formula  symmetry  case  method  remark  result
TaV4Ga2NiPt11  Cm  -  ML-r2SCAN meta-GGA  -  predicted band gap 0.0 eV
SrGeTeO₆  #149  Te-site Br  ML-HSE06 hybrid DFT  further charges may be stable  ε(0/-1) − Ev 2.7 eV
FeSc₂C₂  #12  -  ML-r2SCAN meta-GGA  -  predicted band gap 0.0 eV
RbO  P212121  (011) surface  ML-r²SCAN+rVV10  -  ionization energy 1.8 eV